Estimated by a model fitted to DFT

At the estimated r2SCAN+rVV10 level, Fd-3m LaNi2(111) grown on R-3m Bi2Te3(0001) (remark: this method failed a lab check: work of separation) shows a work of separation (WoS) of 1.58 J/m2.